{"compound": "VS₂–1L-phosphorene interface", "method": "ML-r²SCAN+rVV10", "rigid work of separation [J m⁻²]": 0.33}
{"compound": "Ge–As–Sb–Se–S glass (22 at.% Ge, 11 at.% As, 8 at.% Sb, 33 at.% Se and 26 at.% S)", "method": "ML-r²SCAN+D3", "remark": "a learned potential made the glass", "ΔEf [eV atom⁻¹]": -0.17}
{"compound": "Y6NP2", "space_group": "P21/c", "method": "ML-r²SCAN", "ωp [eV]": 1.48}
{"compound": "InGaSnAlOx glass (In:Ga:Sn:Al = 32:27:27:14)", "method": "ML-r²SCAN+rVV10", "remark": "a learned potential made the glass", "mass density [g/cc]": 5.98}